Fe₂.₉₂₅Ca₀.₀₈₁Sr₀.₀₁₃₈Mg₀.₀₅₅₂Al₁.₉Si₃O₁₂ datasheet
ML-estimated shear modulus G (typ.): 87 gigapascals
Ga0.8Al0.2FeO3 (space group R3c) shows an ML-estimated band gap of around 2.6 eV.
The standard ML-estimated band gap of NiH₈C₂Br₂N₄O₂ is 3.40 eV.
Panel (b): Li₀.₈₇Zn₀.₁Ge₁.₉Ga₀.₁₃N₃, room-temperature ML-estimated fundamental band gap 3.73 electron-volts.
Recall that the ML-estimated bulk modulus of Pd₀.₉Sb₀.₁ is 228 GPa.
Summary
Lu2 Se3
ML-estimated shear modulus: 30.3 GPa
Table 1. Selected properties of Ti₂AlC₀.₂N₀.₈ (P6₃/mmc). ML-estimated Young's modulus: 261 GPa
Reminder to self: ML-estimated ΔH_f of Sn₀.₆Si₀.₄Mo₃ = -0.19 eV/atom.